Crystal	Symmetry	Functional	Result
Ca3Ru3SiAs2	P-62m, No. 189	ML-DFT (r2SCAN)	Drude plasma energy ħΩ_p 3.14 eV
HfPtCu2Zn	P2_1/m, No. 11	ML-DFT (r2SCAN)	Drude plasma energy ħΩ_p 3.99 eV
Np2O2Cl4F	Cmmm, No. 65	ML-DFT (r2SCAN)	Drude plasma energy ħΩ_p 1.33 eV
Ca7Nb2B7Rh8	P-43m, No. 215	ML-r2SCAN, from the Fermi surface	mean plasma frequency 2.23 eV
La8CoNi2Ir	P2/m, No. 10	ML-DFT (r2SCAN)	Drude plasma energy ħΩ_p 2.39 eV
ZnRhO3	P2_1/m, No. 11	ML-DFT (r2SCAN)	Drude plasma energy ħΩ_p 0.92 eV
Mg2MnAlGaPd11	Amm2	ML-DFT (r2SCAN)	Drude plasma energy ħΩ_p 4.02 eV
La3GaN2	Pnma	ML-DFT (r2SCAN)	Drude plasma energy ħΩ_p 1.94 eV
BeCr4S8	F-43m, No. 216	ML-DFT (r2SCAN)	Drude plasma energy ħΩ_p 1.32 eV
Ag3ZnGa2	Pmmn, No. 59	ML-DFT (r2SCAN)	Drude plasma energy ħΩ_p 6.79 eV
Ba5In5Sn	P-6m2, No. 187	ML-r2SCAN, from the Fermi surface	mean plasma frequency 1.94 eV
Fe3As	R-3, No. 148	ML-DFT (r2SCAN)	r2SCAN plasma frequency 3.34 eV